Surrogate-model predictions for materials that may not exist

At the ML-DFT (r2SCAN) level, monoclinic CO4Ti3 in No. 4 (remark: without LO-TO splitting) shows a top zone-centre optical mode of 853 1/cm.
At the ML-DFT (r2SCAN) level, rhombohedral Cd2FeO6Sb in No. 146 (remark: without LO-TO splitting) shows a top zone-centre optical mode of 681 1/cm.
At the ML-r²SCAN+U+rVV10 level, rhombohedral CeCl6In2Tl in No. 146 (remark: without LO-TO splitting) shows a top zone-centre optical mode of 253 1/cm.
At the ML-DFT (r2SCAN) level, trigonal BaCu2Se4Sn in No. 152 (remark: without LO-TO splitting) shows a top zone-centre optical mode of 233 1/cm.
According to ML-r²SCAN+U, monoclinic La14O31Zn10 in No. 6 (remark: without LO-TO splitting) has a top zone-centre optical mode of 644 1/cm.
At the ML-r²SCAN+rVV10 level, orthorhombic Na2MoO2F4·H2O in No. 19 (remark: without LO-TO splitting) shows a top zone-centre optical mode of 3567 1/cm.
At the ML-r²SCAN+rVV10 level, Si2Ge5Ir2Se10S in P3 (remark: without LO-TO splitting) shows a top zone-centre optical mode of 494 1/cm.
At the ML-DFT (r2SCAN) level, AuIn3Te5 in R3 (remark: without LO-TO splitting) shows a top zone-centre optical mode of 180 1/cm.
At the ML-r²SCAN+U level, hexagonal CuLuO2 in No. 194 (remark: without LO-TO splitting) shows a top zone-centre optical mode of 739 1/cm.
At the ML-DFT (r2SCAN) level, monoclinic Al2BaCa4P6Sr in No. 8 (remark: without LO-TO splitting) shows a top zone-centre optical mode of 408 1/cm.
According to ML-DFT (r2SCAN), tetragonal Cu4S4Ti in No. 121 (remark: without LO-TO splitting) has a top zone-centre optical mode of 443 1/cm.
According to ML-DFT (r2SCAN), tetragonal Au2BaF8 in No. 97 (remark: without LO-TO splitting) has a top zone-centre optical mode of 602 1/cm.
At the ML-r²SCAN+U level, tetragonal Ba3NiO5Sr in No. 129 (remark: without LO-TO splitting) shows a top zone-centre optical mode of 555 1/cm.
According to ML-r²SCAN+U, tetragonal Fr2NiO2 in No. 139 (remark: without LO-TO splitting) has a top zone-centre optical mode of 802 1/cm.
At the ML-DFT (r2SCAN) level, cubic Co8P8Ru in No. 225 (remark: without LO-TO splitting) shows a top zone-centre optical mode of 463 1/cm.
According to ML-hybrid DFT (HSE06), tetragonal BiCu2NS4 in No. 140 (remark: without LO-TO splitting) has a top zone-centre optical mode of 972 1/cm.
At the ML-r²SCAN+rVV10 level, hexagonal LiS2V in No. 194 (remark: without LO-TO splitting) shows a top zone-centre optical mode of 450 1/cm.
At the ML-r²SCANh level, triclinic BaO12Sc2Te4 in No. 2 (remark: without LO-TO splitting) shows a top zone-centre optical mode of 825 1/cm.
At the ML-DFT (r2SCAN) level, tetragonal Lu2O7Pr2Sr in No. 136 (remark: without LO-TO splitting) shows a top zone-centre optical mode of 690 1/cm.
According to ML-r²SCAN+rVV10, tetragonal N2Se3Sr6 in No. 139 (remark: without LO-TO splitting) has a top zone-centre optical mode of 462 1/cm.
According to ML-hybrid DFT (HSE06), monoclinic Ca2In6O13Sr2 in No. 9 (remark: without LO-TO splitting) has a top zone-centre optical mode of 635 1/cm.
At the ML-r²SCAN+rVV10 level, orthorhombic AgBa2HfSe5 in No. 36 (remark: without LO-TO splitting) shows a top zone-centre optical mode of 239 1/cm.
According to ML-DFT (r2SCAN), rhombohedral MgN6O6Po6Sr2 in No. 148 (remark: without LO-TO splitting) has a top zone-centre optical mode of 901 1/cm.
According to ML-r²SCAN+rVV10, triclinic Ba2Te3 in No. 2 (remark: without LO-TO splitting) has a top zone-centre optical mode of 138 1/cm.